- tetragonal NpAsSe₄ (space group I4₁/acd): ML-r2SCAN compressional wave velocity 3.02 km s⁻¹
- monoclinic Cs₃SmP₂Se₈ (space group Cc): ML-r²SCAN+rVV10 compressional wave velocity 2.54 km s⁻¹
- tetragonal CeCo₂N₂ (space group I4/mmm): ML-r2SCAN compressional wave velocity 6.17 km s⁻¹
- rhombohedral InScSe₂ (space group R3̄m): ML-r²SCAN+rVV10 compressional wave velocity 3.97 km s⁻¹
- rhombohedral Y₈Au₃Se₄S (space group R3̄m): ML-r²SCAN+rVV10 compressional wave velocity 4.19 km s⁻¹
- cubic Be₃Fe₄Ge₃O₁₂Se (space group P4̄3n): ML-r²SCAN+U compressional wave velocity 6.48 km s⁻¹
- monoclinic CsTeWF₉ (space group Pc): ML-r2SCAN compressional wave velocity 2.24 km s⁻¹
- AgCs (space group P-4m2): ML-r²SCAN+rVV10 compressional wave velocity 2.07 km s⁻¹
- trigonal ordered LiI₀.₅Br₀.₅ (space group P3m1): ML-r²SCAN+rVV10 compressional wave velocity 2.91 km s⁻¹
- SnVMn (space group Imma): ML-r2SCAN compressional wave velocity 4.43 km s⁻¹
- ScYCuSi3 (space group R-3m): ML-r2SCAN compressional wave velocity 6.76 km s⁻¹
- tetragonal LiFeS₂ (space group I4̄2d): ML-r2SCAN compressional wave velocity 5.02 km s⁻¹